SrU2MnAs2PdPt8 (I-4m2) by ML-r²SCAN => bulk modulus B 150 GPa
U3Co8Ni5 (R3m) by ML-r²SCAN => bulk modulus B 170 GPa